Crystal & Space group & Theory & m_h [m_0] \\
\hline
Mg₂Al₂O₅ & I4mm, tetragonal & ML-r²SCAN & 1.82 \\
Li₂Ga₂TiGeO₈ & P222₁, orthorhombic & ML-r²SCAN & 5.1 \\
Rb₆Fe₄S₉ & I4mm, tetragonal & ML-r²SCAN & 4.5 \\
NaCu3P3O8F6 & C2/c & ML-r²SCAN & 10.7 \\
NaAgAlF5 & C2/c & ML-r²SCAN & 14.9 \\
Ba₂Al₂Se₅ & P-3m1, trigonal & ML-r2SCAN+rVV10 & 1.18 \\
Na₂Li₂TiSe₄ & I-42m, tetragonal & ML-r2SCAN+rVV10 & 1.49 \\
SrB2Se4 & P21/c & ML-r²SCAN & 1.25 \\
KSr2RuO5 & Immm & ML-r²SCAN & 8.2 \\
Ca₂MnPbO₅ & P2₁, monoclinic & ML-r2SCAN+U & 4.5 \\
BaZnF₄ (barium zinc fluoride) & I4₁/amd, tetragonal & ML-r²SCAN & 4.5 \\
K₂UGeO₆ & Fm-3m, cubic & ML-r²SCAN & 2.06 \\